Neural-network predictions for known or invented materials

When the GaN/amorphous Hf0.9V0.1O2.05 interface is calculated with ML-r2SCAN with hybrid band edges (remark: a learned potential made the glass; this method failed a lab check), the electron barrier is 1.5 eV.